Predictions of a model fitted to DFT for possibly hypothetical materials.

When the tetragonal Zr3GeO8(101)/trigonal SiO2(10-10) interface is calculated with ML-r²SCAN+rVV10 (remark: this method failed a lab check), the W_sep is 3.31 J m⁻².